Within ML-HSE06, a V_{O} center in BaAsSbO₆ (P-31c, No. 163) (remark: further charges may be stable) is found to have a trap level E_t − E_v (+1/0) of 2.66 eV.
Within ML-r²SCAN, Cu₅GePd₂Pt₄ (Immm, No. 71) is found to have an estimated electronic band gap of 0.00 eV.
Within ML-HSE06, a Tl_{Pb} center in Pb₂Gd₂₂O₃₅ (lead gadolinium oxide) (P2/m, No. 10) (remark: further charges may be stable) is found to have a trap level E_t − E_v (0/-1) of 1.34 eV.
Within ML-r2SCAN with HSE06's shift, melt-quenched amorphous Te₀.₆₄Nb₀.₂₂Y₀.₁₄O₂.₀₄ (remark: a learned potential made the glass; this method failed a lab check) is found to have an estimated optical band gap (Tauc) of 3.69 eV.